These calculated values have been blurred a little, so none is exact.

The entry for a Σ3(112) boundary in copper containing an interstitial sulfur impurity at site 1 records the approximate r2SCAN (VASP, on a learned potential's structure, cutoff ev: 450, mesh ang: 32) segregation energy per defect as about 0.08 eV.
In approximate HSE06+SOC, the hole barrier from the first layer into the second associated with the InAlAs (In content 31.25%)/InGaAs (In content 31.25%) interface (substrate: InP(001)) is -0.3 eV.
Turning to a Cu–Ga defect pair (Cu_{i}–Ga_{Si}) in α-quartz silicon(IV) oxide (remark: the host may rearrange around Ga_Si–Cu_i(-2); the host may rearrange around Cu_i(-1)), the approximate PBE0 binding energy (positive if they attract) (Ga_Si(-1) + Cu_i(-1) → Ga_Si–Cu_i(-2)) amounts to about -0.4 eV.
Checked the approximate r2SCAN+rVV10 with HSE06 band edges electron barrier from the lower sheet into the upper for the 2D heterostructure ZrSeS/WSSe and got about -1.90 eV.
At the approximate r²SCAN level, the top of the highest hop in which the guest moves for the Ga–vacancy pair moving on the Al sublattice in aluminium arsenide (F-43m, no. 216, zinc-blende, -3 charge state) is 1.94 eV.
We consider Mo migration by the vacancy mechanism in Ag (Fm-3m, fcc, on Ag's site, paired with a vacancy of Ag), for which the approximate r²SCAN top of the highest hop in which the guest moves is about 0.77 eV.
Next is an oxygen–hafnium divacancy (Vac_{O}–Vac_{Hf}) in hafnium zirconate (Pc, no. 7, ordered arrangement of the alloy atoms) (remark: the host may rearrange around v_Hf–v_O(+2); a lower state of v_Hf–v_O(+2) may be missing; the host may rearrange around v_Hf–v_O(+1)), where approximate HSE puts the transition level below conduction band (+2/+1) at about 4.7 eV.
Within approximate r²SCAN, the shift of the band offsets (Si0.75Ge0.25 less Si) for Sn incorporated on Ge or Si sites at the boundary between the Si0.75Ge0.25 layer and the underlying Si(110) (areal density 1.19 × 10¹⁴ cm⁻²) (remark: the alloy is an ordered stand-in) comes to 0.01 eV.
Q: What is the approximate r2SCAN+rVV10 work of separation for R-3m Bi3Se4(0001) on R-3m Bi(0001)? A: about 0.5 J/m².
With exchange and correlation described by approximate HSE, the metastable transition level below conduction band (0/-1) for a vacancy–Ti defect pair (Vac_{Hf}–Ti_{Hf}) in hafnon (hafnium(IV) silicate) is about 5.41 eV.
Property: hole barrier; system: Fm-3m Rh(110) on top of F-43m SiGe(110) (remark: this method failed a lab check: a barrier's change between two metals on one substrate); approximate r2SCAN+rVV10 with HSE06 band edges value: 0.03 eV.
The value we adopt for the approximate r²SCAN energy relative to the main interface site (in place of Ga, in the first atomic layer of GaAs) of Al in place of Ga or In at the interface of In0.25Ga0.75As on GaAs(001) (1.56×10¹⁴ per cm²) is about -0.02 eV.
Within approximate HSE, the partition energy (inside Si0.75Ge0.25 less inside Si) for Mg incorporated on Ge or Si sites at the boundary between the Si0.75Ge0.25 layer and the underlying Si(001) (areal density 1.69 × 10¹⁴ cm⁻²) (remark: the alloy is an ordered stand-in) comes to about -0.4 eV.
Checked the approximate r2SCAN+rVV10 with HSE06 band edges valence offset (film less substrate) for the Ia-3 Gd2O3(110)/Pnma GdAlO3(001) heterointerface (remark: 4f levels left out) and got about 0.68 eV.
The binding energy (positive if they attract) (between neutral defects) obtained with approximate HSE for an Y–Ti defect pair (Y_{Hf}–Ti_{Hf}) in m-hafnium(IV) oxide is 0.09 eV.
In the approximate r²SCAN description of a vacancy–F defect pair (Vac_{Si}–F_{O}) in disilicon dinitride oxide (Cmc21, no. 36), the transition level above valence band (-1/-2) is about 2.78 eV.
